Surrogate-model predictions

| Compound | Symmetry | Case | Theory | Remark | Result |
|---|---|---|---|---|---|
| α-GaN | - | Te on N's site next to a vacancy of Ga | ML-predicted HSE06 | shallow levels aren't counted | (+1/0) level measured from the valence band maximum 1.35 eV |
| In0.5Ga0.5As, with In and Ga in alternate (001) planes (the real alloy is mostly random) | - | Na on Ga's site next to Sn on Ga's site | ML-estimated HSE06 | shallow levels aren't counted | E_C − ε(0/-1) 0.62 eV |
| 4H-SiC | - | Ga_C substitutional defect adjacent to C occupying one Si site | ML-HSE06 | shallow levels aren't counted | +1/0 ionization level above the VBM 0.7 eV |
| LaAlO3 | R-3c | interstitial bromine diffusion, rhombohedral, charge +1 | surrogate r2SCAN | - | migration energy 1.5 eV |
| CaF2 | - | diffusing Ga interstitials with charge +1, fluorite-type | ML-predicted r2SCAN | - | rate-limiting migration barrier 1.25 eV |
| wurtzite AlN | - | Sc_Al substitutional defect with Br substituting for N as its nearest neighbour | ML-predicted HSE06 | - | complex binding energy, Br_N(+2) + Sc_Al(0) → Br_N–Sc_Al(+2) 0.19 eV |
| germanium | - | Ag in place of one Ge atom paired with interstitial O | ML-estimated HSE06 | - | binding energy for all-neutral constituents 0.41 eV |
| beta-Ga2O3 | C2/m | nearest-neighbor pair of the oxygen vacancy and niobium at a gallium site | estimated HSE06 | - | energy gain upon Nb_Ga(+2) + v_O(0) → Nb_Ga–v_O(+2) -0.14 eV |
| A-La2O3 | - | Ga_La-Mo_La pair | estimated HSE06 | - | complex binding energy for total charge -2 0.37 eV |
| silicon | - | Bi on Si's site next to interstitial Mn | surrogate HSE06 | - | neutral complex dissociation energy 0.44 eV |
| Ni | Fm-3m | Bi migration by the vacancy mechanism, fcc, on Ni's site, paired with a vacancy of Ni | ML-predicted r2SCAN | - | migration enthalpy 1.44 eV |
| hafnon, HfSiO4 | - | nearest-neighbor pair of a Co atom at an interstitial site and substitutional Mo on the Hf sublattice | ML-HSE06 | shallow levels aren't counted | energy of the +5/+4 transition above the valence band top 0.28 eV |